Estimates, from a fitted model

For each compound: ML-estimated bulk modulus [GPa]; ML-estimated average atomic volume [Å³]; ML-estimated Debye temperature θ_D [kelvin]; ML-estimated room-temperature thermal conductivity [W/(m K)]
Hg2W3N is 190 15.72 232 14.1
NdBAs2 is 94 19.38 321 6.2
rhombohedral Y0.7Gd0.3 (R-3m) is 40.0 32.7 208 7.9
monoclinic TbV4HO12 (P2_1/c) is 76 12.96 388 2.31
Mg2N is 84 14.32 572 60
CuTiF6 is 16.3 12.87 324 2.37
SrNd2FeTeSe4 is 55 25.9 215 0.78
Be2GeTe4 is 39.7 26.1 238 3.86
HoZnO3 is 161 12.32 409 4.64
HgAg3(CuGe3)2 is 84 18.15 234 21.8
Ca0.4YCo0.6Si is 76 20.6 363 2.73
tetragonal FeP(OH)6 (P4_2/n) is 47.4 8.71 472 1.86
Y2Zr2O7 is 167 13.08 582 2.21
tetragonal MgTe2C2 (P4/mbm) is 25.0 22.9 196 3.46
LiLu3O4 is 150 12.23 392 28.2
Fe0.97Ni0.03 is 156 11.79 456 68
Co2CuBrO2 is 50 15.12 243 3.16
Mn2Al0.3B2Pt0.7 is 207 9.93 498 9.4
Ta3PtC2 is 301 12.95 386 17.2
Sn2CS is 49.9 20.4 222 11.5
Mg2GaN2Cl is 88 14.82 471 7.2
Ta2AlGe is 188 16.47 317 20.6
ZnZr3S6 is 68 21.2 306 2.51
In2Si2PbO8 is 107 12.98 391 2.25
BaNiSi2O6 is 82 13.02 441 2.77
K2Bi4O7 is 29.1 18.93 199 1.55
Gd1.96Bi0.04Ir2O7 is 194 12.26 380 4.85
cubic ZrZn2O4 (Fd-3m) is 160 11.69 484 3.86
LaSr4Sb12 is 37.8 31.4 195 2.77
Fd-3m CuIn2Se4 is 56 24.6 193 1.77
Ba2TiSiO6 is 102 14.25 432 2.84
Gd5CuS8 is 78 21.4 282 1.26